Machine-learning estimates, not calculations

crystal & method & remark & result \\
\hline
V2MoO8(010) [Cmm2] grown on ZnSe(110) [F-43m] & surrogate r²SCAN+rVV10 & - & work of separation (WoS) 0.71 J/m² \\
P42/mnm V8N(100) on P-3m1 BaMg2As2(10-11) & surrogate r²SCAN+rVV10 & this method failed a lab check: work of separation & work of separation (WoS) 1.79 J/m² \\
CsO(010) [Immm] grown on GaSb(111)A [F-43m] & surrogate r²SCAN+rVV10 & - & work of separation (WoS) 0.73 J/m² \\
Ga(010) on TiN(001) (rock salt structure) & surrogate r²SCAN+rVV10 & this method has passed no lab check, and failed one on pairs that react & interfacial cleavage energy 1.24 J/m² \\
Zr3Te(110) [I-4] grown on BaO(100) [Fm-3m] & surrogate r²SCAN+rVV10 & this method failed a lab check: work of separation & work of separation (WoS) 1.73 J/m² \\
ScTe(10-10) [P63/mmc] grown on ZnSe(111)A [F-43m] & surrogate r²SCAN+rVV10 & this method failed a lab check: work of separation & work of separation (WoS) 0.63 J/m² \\
P41212 Ti5Si4(001) on P63/mmc TlInS2(0001) & surrogate r²SCAN+rVV10 & this method failed a lab check: work of separation & work of separation (WoS) 1.06 J/m² \\
TbHg(100) [Pm-3m] grown on ScGe2(021) [Cmcm] & surrogate r²SCAN+rVV10 & - & work of separation (WoS) 2.57 J/m² \\
YH2(110) [Fm-3m] grown on CdSe(110) [F-43m] & surrogate r²SCAN+rVV10 & this method failed a lab check: work of separation & work of separation (WoS) 1.13 J/m² \\
Ir(001) on a TiAl-terminated antiperovskite-structured Ti3AlC(111) substrate & surrogate r²SCAN+rVV10 & this method has passed no lab check, and failed one on pairs that react & interfacial cleavage energy 6.42 J/m² \\
P-3m1 Ba5Ta4O15(0001) on R-3 CaPdF6(01-12) & surrogate r²SCAN+rVV10 & - & work of separation (WoS) 0.55 J/m² \\
La(001) on an anti-anatase-structured Mo2N(100) substrate & surrogate r²SCAN+rVV10 & this method has passed no lab check, and failed one on pairs that react & interfacial cleavage energy 2.34 J/m² \\
YGe3(010) [Cmcm] grown on NiSb2(101) [Pnnm] & surrogate r²SCAN+rVV10 & - & work of separation (WoS) 1.98 J/m² \\
Cmcm ZrGe2(001) on P63/m Si3N4(10-10) & surrogate r²SCAN+rVV10 & this method failed a lab check: work of separation & work of separation (WoS) 2.24 J/m² \\
Mo3Te4(01-12) [R-3] grown on ZrS(001) [P4/nmm] & surrogate r²SCAN+rVV10 & - & work of separation (WoS) 0.49 J/m² \\
RbLuSe2(10-14) [R-3m] grown on Rb2ZnCl4(010) [Pnma] & surrogate r²SCAN+rVV10 & - & work of separation (WoS) 0.42 J/m² \\
Mo(110) on a fluorite-structured CdF2(111) substrate & surrogate r²SCAN+rVV10 & this method failed a lab check: a work of adhesion's change between two substrates & interfacial cleavage energy 1.36 J/m² \\
Pd2Ge(11-21) [P-62m] grown on Ti3Al(0001) [P63/mmc] & surrogate r²SCAN+rVV10 & - & work of separation (WoS) 3.81 J/m² \\
ZrSi2(021) [Cmcm] grown on CoSi2(110) [Fm-3m] & surrogate r²SCAN+rVV10 & - & work of separation (WoS) 2.93 J/m² \\
Ti2O3(0001) [R-3c] grown on Pd(111) [Fm-3m] & surrogate r²SCAN+rVV10 & - & work of separation (WoS) 3.3 J/m² \\
B6P(0001) [R-3m] grown on ZrO2(111) [Fm-3m] & surrogate r²SCAN+rVV10 & - & work of separation (WoS) 2.26 J/m² \\
Ti2O(01-11) [P-3m1] grown on Nb2Se(100) [C2/m] & surrogate r²SCAN+rVV10 & - & work of separation (WoS) 2.42 J/m² \\
Ti2AlN(0001) [P63/mmc] grown on CaZnF4(001) [I41/a] & surrogate r²SCAN+rVV10 & this method failed a lab check: work of separation & work of separation (WoS) 2.37 J/m² \\
TaAs2(20-1) [C2/m] grown on PaN(100) [Fm-3m] & surrogate r²SCAN+rVV10 & - & work of separation (WoS) 2.56 J/m² \\
Zn(0001) on a C(110) (diamond type) substrate & surrogate r²SCAN+rVV10 & this method failed its lab check & interfacial cleavage energy 2.5 J/m² \\
PaOBr3(10-1) [C2/m] grown on NaInS2(10-14) [R-3m] & surrogate r²SCAN+rVV10 & - & work of separation (WoS) 0.22 J/m² \\
HgCdTe2(100) [P-4m2] [zincblende (110)] grown on BN(110) [F-43m] & surrogate r²SCAN+rVV10 & - & work of separation (WoS) 0.27 J/m² \\
LiPb(11-20) [R-3m] grown on BaAg5(11-21) [P6/mmm] & surrogate r²SCAN+rVV10 & - & work of separation (WoS) 1.12 J/m² \\
Pnma Cr3C2(001) on I4/mcm RbN3(001) & surrogate r²SCAN+rVV10 & this method failed a lab check: work of separation & work of separation (WoS) 1.96 J/m² \\
Im-3m W(110) on C2/m Ti8Se3(001) & surrogate r²SCAN+rVV10 & - & work of separation (WoS) 3.94 J/m² \\
Ni(111) on a C49-structured ZrSi2(001) substrate & surrogate r²SCAN+rVV10 & this method has passed no lab check, and failed one on pairs that react & interfacial cleavage energy 3.97 J/m² \\
Sr(111) on an anti-anatase-structured Mo2N(101) substrate & surrogate r²SCAN+rVV10 & this method has passed no lab check, and failed one on pairs that react & interfacial cleavage energy 2.48 J/m² \\